Calculated results with some random noise added

α-GaN, nearest-neighbor pair of Ca at a Ga site and substitutional C on the Ga sublattice; approximate HSE06; fixed-charge binding energy (q = 0) 1.08 eV
monoclinic HfO2, W_Hf-Zr_Hf complex; approximate HSE06; fixed-charge binding energy (q = -1) 0 eV